Machine-learning estimates, not calculations

estimated r²SCAN+rVV10 gives the P2_1/m PbTi3O7(001)/Pbam Ca2SnO4(010) interface a work of separation of 1.6 J/m².

estimated r²SCAN+rVV10 predicts that Fm-3m HfO2(111) on R-3c GaF3(01-12) has a work of separation of 0.8 J/m².

estimated r²SCAN+rVV10 gives the Fm-3m Ag(100)/P6/mmm ZrB2(11-20) interface a work of separation of 2.6 J/m².

estimated r²SCAN+rVV10 gives the R-3m KErS2(10-14)/C2/m SrBi2O4(100) interface a work of separation of 0.4 J/m².

estimated r²SCAN+rVV10 predicts that the I-4 Ni3P(110)/Pm-3m MgAu(100) interface has a work of separation of 2.5 J/m².

estimated r²SCAN+rVV10 gives the P-6m2 MoC(10-10)/P4mm BaTiO3(210) interface (remark: this method failed a lab check: work of separation) a work of separation of 1.6 J/m².

estimated r²SCAN+rVV10 predicts that Pnma Ir2Si(010) on Fm-3m Ag(111) has a work of separation of 2.8 J/m².

estimated r²SCAN+rVV10 predicts that Pnma YCrO3(001) on P21/c LaTaO4(001) has a work of separation of 2 J/m².

estimated r²SCAN+rVV10 gives Pm-3n W(100) on Fm-3m SrSe(100) (remark: this method failed a lab check: work of separation) a work of separation of 1.3 J/m².

estimated r²SCAN+rVV10 gives Pm-3m ThRh3(100) on Fm-3m Co2FeAl(110) a work of separation of 4.5 J/m².

estimated r²SCAN+rVV10 predicts that the P6_422 TaSi2(0001)/Fm-3m Co2MnAl(111) interface has a work of separation of 4.7 J/m².

estimated r²SCAN+rVV10 gives the P6/mmm TiB2(10-12)/R-3m Y2C(0001) interface a work of separation of 2.9 J/m².

estimated r²SCAN+rVV10 predicts that the Cmcm CaTi2O4(010)/P6_3/mmc Ti2AlN(0001) interface has a work of separation of 4.3 J/m².

estimated r²SCAN+rVV10 predicts that KMgF3(110) with an Ir(001) overlayer (remark: this method failed a lab check: a work of adhesion's change between two substrates) has a work of separation of 0.7 J/m².

estimated r²SCAN+rVV10 gives the Im-3m W(111)/P4/nmm BiOF(001) interface (remark: this method failed a lab check: work of separation) a work of separation of 1.3 J/m².

estimated r²SCAN+rVV10 predicts that the Fm-3m LiI(110)/P-43n Ag3PO4(110) interface has a work of separation of 0.7 J/m².

estimated r²SCAN+rVV10 gives the Pm-3m SrTl(111)/P4/nmm BaHI(001) interface (remark: this method failed a lab check: work of separation) a work of separation of 0.3 J/m².

estimated r²SCAN+rVV10 gives Pbcn W2C(101) on Pnma PdGe(011) a work of separation of 3.8 J/m².

estimated r²SCAN+rVV10 gives the R-3m CuRhO2(10-14)/F-43m SiGe(110) interface a work of separation of 2.7 J/m².

estimated r²SCAN+rVV10 predicts that the Pnma Nb2C(100)/Pm-3m MgPd(110) interface has a work of separation of 2.6 J/m².

estimated r²SCAN+rVV10 predicts that the P6_3/mmc Ta2AlC(0001)/P4/mmm K2PdCl4(100) interface (remark: this method failed a lab check: work of separation) has a work of separation of 1.1 J/m².

estimated r²SCAN+rVV10 gives SrO-terminated SrTiO3(001) with a Fe(110) overlayer (remark: this method failed a lab check: a work of adhesion's change between two substrates) a work of separation of 1 J/m².

estimated r²SCAN+rVV10 gives the P-1 HfZrO4(001) [baddeleyite (001)]/Cmce FeSi2(010) interface a work of separation of 1.2 J/m².

estimated r²SCAN+rVV10 gives the Fd-3m LaRh2(111)/Pnnm RuAs2(010) interface (remark: this method failed a lab check: work of separation) a work of separation of 2.5 J/m².